Estimated by a model fitted to DFT

We ran estimated HSE on interstitial Sb (Sb_i) diffusion in wurtzite AlN in P63mc, No. 186 (3+ charge state) and found that its migration barrier is 2.15 eV.